A fitted model's guesses for materials that may not exist.

- ordered Hf0.5Zr0.5C (space group P4/mmm): ML-PBEsol+SOC intrinsic resistivity at 300 K 15.5 uOhm cm
- Ni3BaP3 (space group Pm-3n): ML-r²SCAN intrinsic resistivity at 300 K 47 uOhm cm
- Li2Pd (space group P-3m1): ML-PBEsol intrinsic resistivity at 300 K 8.0 uOhm cm
- NiTh6N4 (space group Cmcm): ML-r²SCAN intrinsic resistivity at 300 K 66 uOhm cm
- ordered Hg0.5Cd0.5 (space group P6_3/mmc): ML-PBEsol+SOC intrinsic resistivity at 300 K 14.5 uOhm cm
- AlPt5Si (space group P4/mmm): ML-r²SCAN intrinsic resistivity at 300 K 17.4 uOhm cm
- Ga2Au5Ni (space group P4/mmm): ML-r²SCAN intrinsic resistivity at 300 K 15.8 uOhm cm
- Fe4N3 (space group R-3m): ML-PBEsol intrinsic resistivity at 300 K 87 uOhm cm